Compound & Symmetry & System & Theory & Remark & Result \\
\hline
RbCaY3GeS4 & Cm & (010) surface & ML-DFT (r2SCAN) & - & E$_{vac}$ − E$_{VBM}$ 3.4 eV \\
Si$_{0.8}$Hf$_{0.2}$O$_{1.455}$N$_{0.364}$ glass & - & - & ML-r²SCAN+rVV10 & a learned potential made the glass & mass density 3.8 g/cc \\
interface of Si$_{1-x}$Ge$_x$ (x = 0.84375) with Ge, (001) orientation, at the in-plane lattice constant of In$_{0.625}$Ga$_{0.375}$P & - & - & ML-HSE06+SOC & this method failed a lab check & CBO (second layer − the first layer) 0.0 eV \\
triclinic C$_7$H$_7$IN$_2$O$_3$ & P$\bar{1}$ & - & ML-DFT (r2SCAN) & - & high-frequency dielectric constant 3.2 \\
cubic In & Im$\bar{3}$m & dilute Ga solute & ML-DFT (r2SCAN) & - & E$_{sol}$ relative to the pure solute element 0.4 eV \\
MgRhCu & Imma & - & ML-DFT (r2SCAN) & - & rigidity modulus 55 GPa \\
Ca2ZrAg2B2O9 & C2/c & - & ML-r²SCAN+rVV10 & - & rigidity modulus 46 GPa \\
orthorhombic NbRh$_2$Pt & Pmn2$_1$ & neutral rhodium vacancy, Rh-rich & ML-DFT (r2SCAN) & - & formation energy E$_f$ 1.9 eV \\
monoclinic DyFeGe$_2$ & P2$_1$/m & - & ML-DFT (r2SCAN) & - & ħω_p 2.8 eV \\
80SiO$_2$·20MgO glass & - & - & ML-DFT (r2SCAN) & a learned potential made the glass & static dielectric constant 4.8 \\
Mg$_4$Ta$_2$O$_9$(0001) [P$\bar{3}$c1] with a CdCN$_2$(01$\bar{1}$2) [R$\bar{3}$m] overlayer & - & - & ML-r²SCAN+rVV10 & this method failed a lab check & separation work 0.9 J/m^2 \\
tetragonal Sr$_3$Hf$_2$O$_7$ & I4/mmm & - & ML-r²SCAN0 & - & high-frequency dielectric constant 3.5 \\
Zn3(AsO4)(BO3) & Pna21 & (210) surface, from the bulk band edges & ML-hybrid DFT (HSE06) & - & E$_{vac}$ − E$_{VBM}$ 8.5 eV \\
YAsO4 & I41/amd & O vacancy & ML-r²SCAN with HSE06 band edges & further charges may be stable & acceptor ionization energy (0/-) 5.3 eV \\
trigonal CaTl$_6$Ga$_3$Ag$_3$F$_{20}$ & P31c & thallium vacancy, in the growth environment that most promotes this defect & ML-r²SCAN with HSE06 band edges & further charges may be stable & formation energy (E$_F$ = E$_g$/2) -0.4 eV \\
monoclinic WRuS$_4$ & C2/m & - & ML-DFT (r2SCAN) & - & predicted band gap E$_g$ 0.5 eV \\
Si0.6875Ge0.3125/Ge0.9375Sn0.0625 on Si(001) & - & - & ML-HSE06+SOC & this method failed a lab check & VBO (first layer − the second layer) -0.9 eV \\
triclinic CaYScGeO$_6$ & P$\bar{1}$ & - & ML-r²SCANh & - & predicted band gap E$_g$ 6.0 eV \\
Hf2Sn4PtSeO17 & C2 & interstitial O & ML-DD-RSH-CAM & further charges may be stable & acceptor ionization energy (0/-) 3.0 eV \\
49.6MgO·21.8Ta$_2$O$_5$·18Y$_2$O$_3$·10.5Al$_2$O$_3$ glass & - & - & ML-r²SCAN+rVV10 & a learned potential made the glass & Young's modulus of elasticity 118 GPa \\
Ni12GeBi3 & P2 & - & ML-DFT (r2SCAN) & - & B$_0$ 146 GPa \\
Al0.0625Ga0.9375As0.25P0.75/Al0.4375Ga0.5625As on GaAs(001) & - & - & ML-HSE06+SOC & this method failed a lab check & CBO (second layer − the first layer) 0.2 eV \\
monoclinic Mn$_3$SnMo$_3$O$_{14}$ & C2/c & neutral oxygen vacancy, O-rich & ML-r²SCAN+U & - & formation energy E$_f$ 4.0 eV \\
orthorhombic Y$_3$InO$_6$ & Pnnm & interstitial yttrium diffusion, ion charge: 2, path: the easiest & ML-r²SCAN+rVV10 on a learned potential's paths & - & migration energy ΔE$_m$ 1.8 eV \\